Values estimated by a neural network for known or invented materials (not simulated directly):

A Hf-for-O substitution in cubic Y₃Al₅O₁₂ (Ia-3d) (defect formation energy minimized over growth conditions) was studied in ML-r2SCAN with HSE06 band edges (remark: further charges may be stable), where its formation energy E_f of the defect with charge 0 for a Fermi level at the top of the valence band equals 6.1 eV.
Within ML-r2SCAN with HSE06 band edges, a N-for-Se substitution in monoclinic AgInSeS (Cc) (defect formation energy minimized over growth conditions) (remark: further charges may be stable) is found to have a formation energy E_f of the defect with charge 0 for a Fermi level at the top of the valence band of 3.7 eV.
Antisite Te on the Cd sublattice in orthorhombic CdBeTe₂ (Pmn2₁) (defect formation energy minimized over growth conditions) was studied in ML-r2SCAN+rVV10 with HSE06 band edges (remark: further charges may be stable), where its formation energy E_f of the defect with charge 0 for a Fermi level at the top of the valence band equals 1.5 eV.
A Th-for-S substitution in monoclinic In₆S₇ (P2₁/m) (defect formation energy minimized over growth conditions) was studied in ML-r2SCAN+rVV10 with HSE06 band edges (remark: further charges may be stable), where its formation energy E_f of the defect with charge 0 for a Fermi level at the top of the valence band equals 3.7 eV.
Antisite Na on the As sublattice in orthorhombic NaAsS₃ (Cmc2₁) (defect formation energy minimized over growth conditions) was studied in ML-r2SCAN+rVV10 with HSE06 band edges (remark: further charges may be stable), where its formation energy E_f of the defect with charge 0 for a Fermi level at the top of the valence band equals 1.8 eV.
Within ML-r2SCAN with HSE06 band edges, a Sb-for-Sn substitution in monoclinic Cu₆Zn₃Sn₃Se₄S₈ (Cm) (defect formation energy minimized over growth conditions) (remark: further charges may be stable) is found to have a formation energy E_f of the defect with charge 0 for a Fermi level at the top of the valence band of 0.9 eV.
Within ML-r2SCAN+rVV10 with HSE06 band edges, antisite Mn on the Mg sublattice in trigonal MnMgTe₂ (P3m1) (defect formation energy minimized over growth conditions) (remark: further charges may be stable) is found to have a formation energy E_f of the defect with charge 0 for a Fermi level at the top of the valence band of 0.0 eV.
A Si-for-Zr substitution in orthorhombic ZrO₂ (Pbca) (defect formation energy minimized over growth conditions) was studied in ML-r2SCAN with HSE06 band edges (remark: further charges may be stable), where its formation energy E_f of the defect with charge 0 for a Fermi level at the top of the valence band equals 2.9 eV.
Within ML-r2SCAN with HSE06 band edges, F on O's site in Ba8Al10O5(BO3)12 (P-1) (in the growth that favours it most) (remark: further charges may be stable) is found to have a formation energy E_f of the defect with charge 0 for a Fermi level at the top of the valence band of 2.5 eV.
A Li-for-Mg substitution in cubic ordered Cd₀.₁₂₅Mg₀.₈₇₅O (F-43m) (defect formation energy minimized over growth conditions) was studied in ML-r2SCAN with HSE06 band edges (remark: further charges may be stable), where its formation energy E_f of the defect with charge 0 for a Fermi level at the top of the valence band equals 1.3 eV.
Pb on O's site in PbO2 (I-42d) (in the growth that favours it most) was studied in ML-r2SCAN with HSE06 band edges (remark: further charges may be stable), where its formation energy E_f of the defect with charge 0 for a Fermi level at the top of the valence band equals 2.1 eV.
Within ML-r2SCAN with HSE06 band edges, an As-for-Ge substitution in trigonal BaCu₂GeSe₄ (P3₁21) (defect formation energy minimized over growth conditions) (remark: further charges may be stable) is found to have a formation energy E_f of the defect with charge 0 for a Fermi level at the top of the valence band of 1.1 eV.